Machine-learning estimates for real and hypothetical materials (not simulated directly).

When P6/mmm TaB$_2$ (0001) deposited on R$\bar{3}$m Sb$_2$Te$_2$Se (0001) is calculated with ML-r2SCAN+rVV10 with HSE06 band edges (remark: this method failed a lab check), the electron barrier height is -0.29 eV.

When Rb$_2$SnCl$_4$F$_2$ (#12) is calculated with ML-r2SCAN+rVV10, the average electron effective mass is 0.73 m0.

We ran ML-r2SCAN+rVV10 on C2/c SrSiO$_3$ (11$\bar{1}$) grown on I4$_1$/amd TaB (001), lattice match 2 (remark: this method failed a lab check) and found that its W$_{sep}$ is 1.19 J m-2.

When NaAlSeS (#24) is calculated with ML-r2SCANh, the ΔH$_f$ is -1.35 eV per atom.

We ran ML-r2SCAN+rVV10 with HSE06 band edges on P6$_3$/mmc VP (10$\bar{1}$0) deposited on I$\bar{4}$2d CuAlTe$_2$ (110), lattice match 2 (remark: this method failed a lab check) and found that its electron barrier height is 1.35 eV.

When NdLu$_2$MgIn$_2$Hg (#12) is calculated with ML-r2SCAN meta-GGA, the plasma frequency ω$_p$ is 2.92 eV.

When Al$_2$GeSiTe$_6$ (#8) (at 300 K) is calculated with ML-r2SCAN+rVV10, the k$_L$ (no isotope scattering) is 1.58 W/m-K.

We ran ML-r2SCAN meta-GGA on amorphous Y72B22Co6 (remark: a learned potential made the glass) and found that its density is 4.50 g/cm^3.

We ran ML-HSE06 + spin-orbit coupling on the interface of Mg$_{0.8125}$Cd$_{0.1875}$S with In$_{0.625}$Al$_{0.125}$Ga$_{0.25}$As grown on GaSb(001) (remark: this method failed a lab check) and found that its CBO (In$_{0.625}$Al$_{0.125}$Ga$_{0.25}$As − Cd$_{0.1875}$Mg$_{0.8125}$S) is -0.90 eV.

When La6Ag23Bi (Fm-3m) is calculated with ML-r2SCAN, quasi-harmonic to first order, the mean linear thermal expansion coefficient at 300 K from r2SCAN is 18.0 ×10⁻⁶ K⁻¹.

We ran ML-r2SCAN meta-GGA on the (001) surface of Dy3SiS2 (Immm) and found that its E$_{vac}$ − E$_F$ is 2.51 eV.

We ran ML-r2SCAN meta-GGA on Zr4C3Sb (P63/mmc) and found that its K$_0$ is 178 GPa.

We ran ML-r2SCAN meta-GGA on the (10$\bar{1}$4) face of Mn-Ir compound Mn$_3$Ir (#166) and found that its E$_{vac}$ − E$_F$ is 4.22 eV.

When substitutional Ba on the Sr site in strontium zirconium oxide (Sr$_6$ZrO$_8$) (#225) (in the growth that favours it most) is calculated with ML-r2SCAN with HSE06 band edges (remark: further charges may be stable), the midgap formation energy is 0.40 eV.

We ran ML-r2SCAN meta-GGA on amorphous SiO2/HfO2 with an oxide layer of 50% Mo and 50% W, at 3.6×10¹⁴ cations/cm² (remark: a learned potential made the glass; this method failed a lab check; the HfO2 is largely crystalline) and found that its threshold voltage shift is -0.217 V.

When a neutral N vacancy in Ba15B4N14 (P4) (N-rich) is calculated with ML-r2SCAN meta-GGA, the formation enthalpy is 0.73 eV.

When Na2SrCaMo2SeS4 (C2/c) is calculated with ML-r2SCAN meta-GGA, the directionally averaged lattice thermal conductivity κ$_l$ at 300 K for a monoisotopic composition (Peierls–Boltzmann equation, r2SCAN) is 2.88 W/m-K.

We ran ML-r2SCAN with HSE06 band edges on a film of Mg$_5$Ga$_2$ on 4H-SiC (000$\bar{1}$) (remark: this method failed a lab check) and found that its electron barrier height is 1.20 eV.

We ran ML-r2SCAN meta-GGA on the Li-Ag-Sn compound Li$_3$Ag$_3$Sn$_2$ (#160) and found that its G is 21.5 GPa.

We ran ML-r2SCAN with HSE06 band edges on a H interstitial defect in lanthanum tungsten oxide (La$_2$WO$_6$) (#136) (remark: further charges may be stable) and found that its (+/0) level relative to the valence band maximum is 3.46 eV.

We ran ML-r2SCAN meta-GGA on non-crystalline lanthanum silicon oxynitride (Si/(La+Si) = 0.39, N/(N+O) = 0.4) (remark: a learned potential made the glass) and found that its formation energy is -2.59 eV per atom.

When a Pb (001) coating on TiO2-ended cubic perovskite-structured BaTiO$_3$ (001) is calculated with ML-r2SCAN+rVV10 with HSE06 band edges, the electron barrier height is 0.03 eV.

When a film of NbRh on β-Ga$_2$O$_3$ (001) is calculated with ML-r2SCAN with HSE06 band edges (remark: this method failed a lab check), the electron barrier height is 0.09 eV.

We ran ML-r2SCAN meta-GGA on the (110) surface of Ru2Pd (Immm) and found that its C adsorption energy (r2SCAN) is 1.42 eV.